Approximate values from a learned model for known or invented materials (not simulated directly).

Calculations on monoclinic Cu5 Mo12 N1 O37 [#11] with ML-r2SCAN+U+rVV10 yield a formation energy from the elements of -1.69 eV atom⁻¹. With ML-hybrid DFT (HSE06), we obtain for trigonal As12 Ga23 Ge2 P11 [#156] a formation energy from the elements of -0.43 eV atom⁻¹. Calculations on triclinic C17H16BrIN2Pt [#2] with ML-r2SCAN+rVV10 yield a formation energy from the elements of -0.03 eV atom⁻¹. With ML-DFT (r2SCAN), we obtain for tetragonal Mg2 Ru2 Sr1 [#139] a formation energy from the elements of 0.07 eV atom⁻¹. With ML-DFT (PBEsol), we obtain for tetragonal Ca2 La1 Ni3 Sn3 Sr1 [#129] a formation energy from the elements of -0.50 eV atom⁻¹. With ML-r2SCANh, we obtain for monoclinic Gd1 Li1 Mg5 O12 Sr5 [#11] a formation energy from the elements of -2.92 eV atom⁻¹. Calculations on ZrMg4Ti [P-31m] with ML-DFT (r2SCAN) yield a formation energy from the elements of 0.06 eV atom⁻¹. With ML-DFT (PBEsol), we obtain for Mn3ZnIn2Fe18 [Pm] a formation energy from the elements of 0.15 eV atom⁻¹. Calculations on trigonal Hg1 O8 Tc2 [#147] with ML-DFT (r2SCAN) yield a formation energy from the elements of -1.28 eV atom⁻¹. Calculations on CsAuSe [Ccc2] with ML-HSEsol yield a formation energy from the elements of -0.83 eV atom⁻¹. Calculations on LiMnSn2O6 [P-1] with ML-r2SCAN+U yield a formation energy from the elements of -1.98 eV atom⁻¹. With ML-r2SCAN+U, we obtain for rhombohedral Al1 Cr1 O4 Zn1 [#146] a formation energy from the elements of -2.57 eV atom⁻¹. Calculations on cubic H10 Hf7 N2 Zr1 [#216] with ML-DFT (r2SCAN) yield a formation energy from the elements of -0.73 eV atom⁻¹. With ML-DFT (r2SCAN), we obtain for tetragonal Al1 Ca4 Ga1 Pd8 Sb6 [#115] a formation energy from the elements of -0.79 eV atom⁻¹. Calculations on monoclinic Ag2 Ba8 Pd1 [#12] with ML-DFT (r2SCAN) yield a formation energy from the elements of -0.18 eV atom⁻¹. With ML-r2SCAN+rVV10, we obtain for C12H19Cl3N2O [P1] a formation energy from the elements of -0.25 eV atom⁻¹. Calculations on hexagonal B10 K2 Mg3 Nb9 Se6 [#194] with ML-DFT (r2SCAN) yield a formation energy from the elements of -0.92 eV atom⁻¹. Calculations on monoclinic Ca1 Fe1 H10 La1 Ni5 [#9] with ML-DFT (r2SCAN) yield a formation energy from the elements of -0.28 eV atom⁻¹. With ML-DFT (r2SCAN), we obtain for rhombohedral Au1 Bi8 Pt3 [#148] a formation energy from the elements of -0.21 eV atom⁻¹. Calculations on monoclinic Ag1 Ca1 Pa1 S4 [#8] with ML-r2SCAN+rVV10 yield a formation energy from the elements of -1.60 eV atom⁻¹. Calculations on hexagonal Ge6 Mn6 Ru1 [#187] with ML-DFT (r2SCAN) yield a formation energy from the elements of -0.14 eV atom⁻¹. With ML-r2SCAN+U, we obtain for monoclinic Ce2 Ge2 O7 [#14] a formation energy from the elements of -2.84 eV atom⁻¹. Calculations on triclinic Hf1 Na2 O7 Si2 [#2] with ML-DFT (r2SCAN) yield a formation energy from the elements of -3.04 eV atom⁻¹. With ML-DFT (r2SCAN), we obtain for rhombohedral Ba1 La2 Ru1 [#166] a formation energy from the elements of -0.15 eV atom⁻¹.